# Learned estimates of DFT results

- monoclinic GeTeSe in P2₁/c: ML-r2SCAN+D4 average lattice thermal conductivity κ_L at room temperature without isotope scattering (Boltzmann transport equation, r2SCAN) 1.1 W/(m K)
- orthorhombic SrSnAsP in I2₁2₁2₁: ML-r2SCAN+rVV10 average lattice thermal conductivity κ_L at room temperature without isotope scattering (Boltzmann transport equation, r2SCAN) 1.0 W/(m K)
- orthorhombic Ca₃SeTe₂ in Cmc2₁, temperature: 300: ML-r²SCAN average lattice thermal conductivity κ_L at room temperature without isotope scattering (Boltzmann transport equation, r2SCAN) 2.1 W/(m K)
- K2PbThS4 in P2/m, at 300 K: ML-r2SCAN+rVV10 lattice thermal conductivity κ_pure of isotopically pure material 1.7 W/(m K)
- trigonal PbZrI₆ in P31c: ML-r2SCAN+rVV10 average lattice thermal conductivity κ_L at room temperature without isotope scattering (Boltzmann transport equation, r2SCAN) 0.4 W/(m K)
- triclinic Ba₃Al₃N₅ in P-1: ML-r²SCAN average lattice thermal conductivity κ_L at room temperature without isotope scattering (Boltzmann transport equation, r2SCAN) 4 W/(m K)
- Ba5In4Te4S7 in Imm2: ML-r²SCAN average lattice thermal conductivity κ_L at room temperature without isotope scattering (Boltzmann transport equation, r2SCAN) 1.2 W/(m K)
- rhombohedral InSbS₃ in R-3m, at 300 K: ML-r2SCAN+rVV10 lattice thermal conductivity κ_pure of isotopically pure material 1.9 W/(m K)
- trigonal HgTc₂O₈ in P-3, at 300 K: ML-r²SCAN lattice thermal conductivity κ_pure of isotopically pure material 1.0 W/(m K)
- LiMo4Co5Ge5 in I-4, temperature: 300: ML-r2SCAN+rVV10 average lattice thermal conductivity κ_L at room temperature without isotope scattering (Boltzmann transport equation, r2SCAN) 18 W/(m K)
- trigonal BiCrTeO₆ in P-31c, at 300 K: ML-r2SCAN+U lattice thermal conductivity κ_pure of isotopically pure material 6 W/(m K)
- orthorhombic Li₃VO₄ in Pnma, at 300 K: ML-r²SCAN lattice thermal conductivity κ_pure of isotopically pure material 12 W/(m K)
- hexagonal La₃MnGaSe₇ in P6₃, at 300 K: ML-r²SCAN lattice thermal conductivity κ_pure of isotopically pure material 1.2 W/(m K)
- CsGdW2O8 in P2/c, at 300 K: ML-r²SCAN lattice thermal conductivity κ_pure of isotopically pure material 1.7 W/(m K)
- tetragonal BeGa₂Te₂ in I4₁/amd, at 300 K: ML-r2SCAN+rVV10 lattice thermal conductivity κ_pure of isotopically pure material 13 W/(m K)
- monoclinic HfSe₃ in P2₁/m: ML-r2SCAN+rVV10 average lattice thermal conductivity κ_L at room temperature without isotope scattering (Boltzmann transport equation, r2SCAN) 5 W/(m K)
- orthorhombic C₆H₈BrN in Pnma, at 300 K: ML-r²SCAN lattice thermal conductivity κ_pure of isotopically pure material 1.2 W/(m K)
- orthorhombic Na₃Li₂AlSi₂O₈ in Cmce, at 300 K: ML-r²SCAN lattice thermal conductivity κ_pure of isotopically pure material 4 W/(m K)
- Ag6TaNbS8 in P-4m2, at 300 K: ML-r2SCAN+rVV10 lattice thermal conductivity κ_pure of isotopically pure material 1.5 W/(m K)
- tetragonal DyAgTe₂ in P-42₁m: ML-r²SCAN average lattice thermal conductivity κ_L at room temperature without isotope scattering (Boltzmann transport equation, r2SCAN) 1.0 W/(m K)
- monoclinic MgTi₂O₅ in C2/c, at 300 K: ML-r²SCAN lattice thermal conductivity κ_pure of isotopically pure material 7 W/(m K)
- cubic Br₂CuBiS₄ in I23, at 300 K: ML-r²SCAN lattice thermal conductivity κ_pure of isotopically pure material 0.5 W/(m K)
- monoclinic ZnIn₂Te₂S₂ in C2: ML-r2SCAN+rVV10 average lattice thermal conductivity κ_L at room temperature without isotope scattering (Boltzmann transport equation, r2SCAN) 5 W/(m K)
- orthorhombic EuAl₂Se₄ in Cccm, at 300 K: ML-r2SCAN+rVV10 lattice thermal conductivity κ_pure of isotopically pure material 2.6 W/(m K)
- trigonal Mg₂Al₂O₅ in P-3m1, temperature: 300: ML-r2SCAN+rVV10 average lattice thermal conductivity κ_L at room temperature without isotope scattering (Boltzmann transport equation, r2SCAN) 25 W/(m K)
- triclinic CaAsP₂ in P-1: ML-r²SCAN average lattice thermal conductivity κ_L at room temperature without isotope scattering (Boltzmann transport equation, r2SCAN) 4 W/(m K)
- Bi2S3 in Pnma: ML-r2SCAN+rVV10 average lattice thermal conductivity κ_L at room temperature without isotope scattering (Boltzmann transport equation, r2SCAN) 1.3 W/(m K)
- monoclinic CuMgSi₃N₅ in Cc, at 300 K: ML-r²SCAN lattice thermal conductivity κ_pure of isotopically pure material 17 W/(m K)
- trigonal Th₂As₂O in P-3m1: ML-r²SCAN average lattice thermal conductivity κ_L at room temperature without isotope scattering (Boltzmann transport equation, r2SCAN) 8 W/(m K)
- orthorhombic HgSb₂ in Pna2₁, temperature: 300: ML-r²SCAN average lattice thermal conductivity κ_L at room temperature without isotope scattering (Boltzmann transport equation, r2SCAN) 0.8 W/(m K)
- monoclinic CaSn₂O₅ in C2/c, at 300 K: ML-r²SCAN lattice thermal conductivity κ_pure of isotopically pure material 4 W/(m K)
- monoclinic C₁₀H₁₈O₄Sn₂ in Cm: ML-r²SCAN average lattice thermal conductivity κ_L at room temperature without isotope scattering (Boltzmann transport equation, r2SCAN) 1.5 W/(m K)